ML estimates for possibly hypothetical materials (not first-principles results):

Formula & Space group & System & Method & Remark & Result \\
\hline
Cu2Pd7Ca3 & P2/m & - & ML-r2SCAN & - & plasma energy 3.59 eV \\
Zn2Fe7SiAu7Se18 & P-1 & - & ML-r2SCAN & - & isotopically pure average lattice thermal conductivity at 300 K (r2SCAN, BTE) 0.63 W/mK \\
Ba16AsP7O24N8 & Cm & neutral V_{As} defect, As-rich limit & ML-r2SCAN & - & E_form 4.61 eV \\
Ta3Nb4(102) slab & C2/m & - & ML-r2SCAN & - & WF 4.30 eV \\
P-6m2 GaSe(0001) on R-3m KLuS2(0001) & - & - & ML-r²SCAN+rVV10 & this method failed a lab check & work of separation (WoS) 0.23 J m⁻² \\
manganese dioxide (MnO2) & Pbca & Mn_{i} defect, growth conditions giving the lowest defect formation energy & ML-r²SCAN with HSE06 band edges & further charges may be stable & formation energy for E_F in the middle of the band gap 1.25 eV \\
Cu2Sb contact to AlGaAs2(001) & - & - & ML-r2SCAN & - & interface energy 0.72 J m⁻² \\
ReCaLi3N3(01-12) slab & R-3 & - & ML-r2SCAN & - & surface energy σ 0.84 J m⁻² \\
AlPdF5 & Cc & - & ML-HSE06 & - & estimated electronic band gap 3.54 eV \\
Sr3Zn2As6 & C2/m & - & ML-HSE06 & - & estimated electronic band gap 0.00 eV \\
a-GeSiSbTe (atomic ratio Ge:Si:Sb:Te = 3:41:3:53) & - & - & ML-r2SCAN & a learned potential made the glass & static relative permittivity ε_r 12.4 \\
VZn3 contact to InP(110) & - & - & ML-r²SCAN with HSE06 band edges & this method failed a lab check & n-type SBH 0.35 eV \\
Ga2BiS4 & P4/nnc & P_{S} defect & ML-r²SCAN with HSE06 band edges & further charges may be stable & E(0/−) - E_VBM 0.85 eV \\
a-AgGeTeS (atomic ratio Ag:Ge:Te:S = 17:49:25:9) & - & - & ML-r²SCAN+rVV10 & a learned potential made the glass & energy of formation 0.07 eV atom⁻¹ \\
InIr3S6 & Pnnm & - & ML-r2SCAN & - & ΔH_f -0.59 eV atom⁻¹ \\
crystalline ScWN2–a-HfO2 interface, with 7 O/nm² at the interface & - & - & ML-r2SCAN & a learned potential made the glass & unrelaxed work of separation 4.44 J m⁻² \\
RuMnGe2 & Pbam & - & ML-r2SCAN & - & incompressibility 136 GPa \\
Be2Y2SnO7 & Cmc21 & - & ML-HSE06 & - & estimated electronic band gap 5.26 eV \\
VAgF6 & P4/nmm & - & ML-r2SCAN & - & m_e* 12.3 mₑ \\
PuBa2O5 & Pm & - & ML-r²SCAN and HSE06 & - & electronic dielectric constant 3.97 \\
NbN(100) contact to monolayer antimonene & - & - & ML-r²SCAN+rVV10 & - & unrelaxed work of separation W_sep 1.39 J m⁻² \\
TaPt3 contact to Si(100) & - & - & ML-r2SCAN & - & interface energy 0.21 J m⁻² \\
Ru2InSb5 & P21/c & - & ML-r²SCAN+rVV10 & - & incompressibility 102 GPa \\
GaAuS2 & Cc & H_{i} defect, growth conditions giving the lowest defect formation energy & ML-r²SCAN with HSE06 band edges & further charges may be stable & formation energy for E_F in the middle of the band gap 1.67 eV \\